Task: estimate the ML-r2SCAN result for the thorium tungsten nitride Th₃WN₆ (R3m).
Answer: electron effective mass 1.39 m_0

Task: estimate the ML-r2SCAN+U+rVV10 result for the sodium rubidium cobalt bromide NaRbCoBr₄ (I4̄).
Answer: electron effective mass 35 m_0

Task: estimate the ML-r2SCAN result for intermetallic Sc₃Au₂(100) surface (P4/mbm).
Answer: surface energy γ 1.35 J/m²

Q: What does ML-r2SCAN give for Zr₂(CN₂)N₂ (P3̄m1)?
A: The average linear thermal expansion coefficient at 300 K is 7.3 ×10⁻⁶ K⁻¹.

Task: estimate the ML-r2SCAN+rVV10 result for a neutral vacancy on the Be sublattice in beryllium mercury cadmium telluride BeHg₂CdTe₄ (I4̄2m) (Be-rich).
Answer: defect formation enthalpy ΔH_f 1.93 eV

Q: What does ML-HSE06 give for the barium silver indium antimonide Ba₂Ag₃InSb₄ (P4̄m2)?
A: The estimated band gap is 0.00 eV.

Q: What does ML-r2SCAN+rVV10 with HSE06 band edges give for R-3m NaInS2(10-11) on P-4m2 InGaP2(100) [zincblende (110)]?
A: The valence band offset of the film with respect to the substrate is -1.40 eV.

Q: What does ML-r2SCAN+U give for FeMoF6 (R-3) (at 300 K)?
A: The isotopically pure lattice thermal conductivity is 7.2 W/m·K.

Q: What does ML-r2SCAN give for Pd2B on GaN(0001)?
A: The γ_int is 1.26 J/m².

Task: estimate the ML-r2SCAN result for the strontium zinc niobium oxide Sr₃ZnNb₂O₉ (P3̄m1).
Answer: heat of formation -3.02 eV/atom

Task: estimate the ML-r2SCAN result for amorphous yttrium tantalum oxide (Y₀.₅₇Ta₀.₄₃O₁.₉₃) (remark: a learned potential made the glass).
Answer: static dielectric constant ε_0 19.5

Q: What does ML-r2SCAN give for intermetallic V₄Mo₂Ru₃ (P3̄m1)?
A: The heat of formation is -0.23 eV/atom.

Q: What does ML-r2SCAN give for an AlBa electrode on SiO₂ (remark: a learned potential made the glass)?
A: The rigid work of separation is 2.11 J/m².

Q: What does ML-r2SCAN give for intermetallic Au₅Ir (R32)?
A: The modulus of rigidity is 27.8 GPa.

Task: estimate the ML-r2SCAN result for Ba-doped Ti at 800 K.
Answer: intergranular segregation free energy -0.59 eV

Task: estimate the ML-r2SCAN result for PAs₃(331) surface (Pm3̄m).
Answer: workfunction 4.63 eV

Task: estimate the ML model of a learned potential result for amorphous SrSiTaON (22.2 at.% Sr, 14.7 at.% Si, 5 at.% Ta, 45.9 at.% O and 12.2 at.% N).
Answer: density 4.43 g/cm3

Q: What does ML-r2SCAN give for the strontium yttrium germanide SrYGe₃ (Cmcm)?
A: The modulus of rigidity is 27.8 GPa.

Task: estimate the ML-r2SCAN result for a RuZn₃/O-terminated diamond(100) Schottky junction.
Answer: γ_int -2.01 J/m²

Task: estimate the ML-r2SCAN+rVV10 with HSE06 band edges result for monoclinic CaTiSiO₅(100) with a cubic Cs₂TeBr₆(111) overlayer.
Answer: valence band offset of the film with respect to the substrate 1.41 eV

Q: What does ML-r2SCAN give for intermetallic Ta₂Fe₇(001) surface (Fmmm)?
A: The workfunction is 4.53 eV.

Task: estimate the ML-r2SCAN+rVV10 result for ordered ZnTe₀.₈S₀.₂ (I4̄m2).
Answer: average lattice thermal conductivity κ_L at 300 K without isotope scattering (Boltzmann transport equation, r2SCAN) 9.6 W/m·K

Task: estimate the ML-HSE06 result for C4H12AlN (P21/c).
Answer: estimated band gap 6.43 eV

Q: What does ML-r2SCAN give for intermetallic LaMg₉Al₃ (C2/m)?
A: The modulus of rigidity is 34.7 GPa.